{"formula": "Y21ZrBi14As3", "sg": "P-62m, No. 189", "xc": "ML-r2SCAN+rVV10", "lowest Drude plasma frequency [eV]": 1.31}
{"formula": "Ir5Nb3", "sg": "P4/mmm, No. 123", "xc": "ML-r²SCAN", "lowest Drude plasma frequency [eV]": 4.66}
{"formula": "Cr4IrPdPt3Rh3", "sg": "P-3, No. 147", "xc": "ML-r²SCAN", "lowest Drude plasma frequency [eV]": 2.74}
{"formula": "Sc2Ir5InB2", "sg": "P4/mbm, No. 127", "xc": "ML-r²SCAN", "lowest Drude plasma frequency [eV]": 1.19}
{"formula": "Ca3RhCu8", "sg": "R3m, No. 160", "xc": "ML-r²SCAN", "lowest Drude plasma frequency [eV]": 3.35}
{"formula": "Cu3SbTe4", "sg": "I-42m, No. 121", "xc": "ML-r²SCAN", "lowest Drude plasma frequency [eV]": 1.79}
{"formula": "Ta3Ti2Sn", "sg": "Cmmm, No. 65", "xc": "ML-r²SCAN", "lowest Drude plasma frequency [eV]": 2.48}
{"formula": "Ag3Rh4", "sg": "I4/mmm, No. 139", "xc": "ML-r²SCAN", "lowest Drude plasma frequency [eV]": 3.96}
{"formula": "TaZn13", "sg": "C2/m, No. 12", "xc": "ML-r²SCAN", "lowest Drude plasma frequency [eV]": 3.54}
{"formula": "La2Cu2AsO2Te", "sg": "P4mm, No. 99", "xc": "ML-r²SCAN", "lowest Drude plasma frequency [eV]": 0.44}
{"formula": "Hf4AlBi2", "sg": "I4/mcm, No. 140", "xc": "ML-r²SCAN", "lowest Drude plasma frequency [eV]": 1.90}
{"formula": "AgAuSi4", "sg": "Cmmm, No. 65", "xc": "ML-r²SCAN", "lowest Drude plasma frequency [eV]": 3.20}
{"formula": "Au5Ni2Al", "sg": "Pbam, No. 55", "xc": "ML-r²SCAN", "lowest Drude plasma frequency [eV]": 4.05}
{"formula": "CoLa", "sg": "Pmma, No. 51", "xc": "ML-r²SCAN", "lowest Drude plasma frequency [eV]": 1.58}
{"formula": "Ta4SbTe9S2", "sg": "Amm2", "xc": "ML-r²SCAN", "lowest Drude plasma frequency [eV]": 0.61}
{"formula": "Mg2Sc2Ag2PtRh", "sg": "P4/mmm, No. 123", "xc": "ML-r²SCAN", "lowest Drude plasma frequency [eV]": 5.06}
{"formula": "PuNBr", "sg": "R-3m, No. 166", "xc": "ML-r2SCAN+rVV10", "lowest Drude plasma frequency [eV]": 0.10}
{"formula": "Ta3Nb9Ni4Pd8", "sg": "C2/c", "xc": "ML-r²SCAN", "lowest Drude plasma frequency [eV]": 2.22}
{"formula": "Y2Pd4AgSn3", "sg": "P-4m2, No. 115", "xc": "ML-r²SCAN", "lowest Drude plasma frequency [eV]": 3.62}
{"formula": "Ni5Ga2Si", "sg": "I4/mmm, No. 139", "xc": "ML-r²SCAN", "lowest Drude plasma frequency [eV]": 3.63}
{"formula": "ScIr2Sb2", "sg": "P4/nmm, No. 129", "xc": "ML-r²SCAN", "lowest Drude plasma frequency [eV]": 3.09}
{"formula": "Li3OsO", "sg": "Cmcm, No. 63", "xc": "ML-r2SCAN+rVV10", "lowest Drude plasma frequency [eV]": 0.85}
{"formula": "BaMn2Pd9", "sg": "R-3m, No. 166", "xc": "ML-r²SCAN", "lowest Drude plasma frequency [eV]": 2.34}
{"formula": "Zr3W2Pd", "sg": "P4/mmm, No. 123", "xc": "ML-r²SCAN", "lowest Drude plasma frequency [eV]": 3.73}